{"formula": "La4PtSe2S", "sg": "P2/m, No. 10", "xc": "ML-hybrid DFT (HSE06)", "predicted bandgap energy [eV]": 0.00}
{"formula": "Cu3MoO3", "sg": "Cmmm, No. 65", "case": "(010) surface", "xc": "ML-DFT (PBEsol)", "vacuum work function [eV]": 4.89}